Surrogate-model predictions

estimated HSE06 run on polar orthorhombic HfO2, Ta occupying one Hf site and an extra N atom between lattice sites side by side (remark: shallow levels aren't counted) finished: thermodynamic +4/+3 level above the valence band = 1.35 eV